Output of a DFT surrogate

* ZrSi2N4 (space group P31, No. 144): ML-DFT (r2SCAN) electronic permittivity by r2SCAN 5.67